Estimates from a network trained on simulations for possibly hypothetical materials (not first-principles results).

Within ML-r2SCAN, Ag2MnSiS4(120) surface (space group Pmn2_1) is found to have a γ_surf of 0.28 J/m^2.
Nb2Ag12Te3S4 (space group F-43m) was studied in ML-r2SCAN, where its formation energy per atom equals -0.19 eV per atom.